Formula	Space group	Method	Remark	Predicted absorption onset relative to the band gap [eV]
La2CuS4	P2_1/c, monoclinic	ML-r²SCAN shifted to the HSE06 gap	-	0.151
Rb16Tl4Br5Cl15	I4/m	ML-r²SCAN+rVV10 shifted to the HSE06 gap	-	0.042
Sb2TiO5	C2/c, monoclinic	ML-r²SCAN shifted to the HSE06 gap	-	0.168
AgLiP2O7	C2	ML-r²SCAN shifted to the HSE06 gap	-	0.106
NaYMo2O8	Pbcn, orthorhombic	ML-r²SCAN shifted to the HSE06 gap	-	0.191
MnNbF6	P-1, triclinic	ML-r²SCAN+U shifted to the HSE06 gap	-	0.124
Y2OS2	P2_1/c, monoclinic	ML-r²SCAN shifted to the HSE06 gap	-	0.231
MgCoNpO6	P-31c, trigonal	ML-r²SCAN+U shifted to the HSE06 gap	-	0.105
MnAuF6	P-1, triclinic	ML-r²SCAN+U shifted to the HSE06 gap	-	0.177
K2B2Se5	C2/c, monoclinic	ML-r²SCAN shifted to the HSE06 gap	-	0.214
In2TeS4	I4/m, tetragonal	ML-r²SCAN shifted to the HSE06 gap	-	0.349
K7CuSi8	P1	ML-r²SCAN shifted to the HSE06 gap	-	0.121
InGeSiP	R3m	ML-r²SCAN shifted to the HSE06 gap	-	0.167
KNdGe8Au14S25	R3m	ML-r²SCAN+rVV10 shifted to the HSE06 gap	4f levels left out	0.194
CrSeS	P6_3mc, hexagonal	ML-r²SCAN+rVV10 shifted to the HSE06 gap	-	0.253
Mg3PN	Pnma, orthorhombic	ML-r²SCAN shifted to the HSE06 gap	-	0.188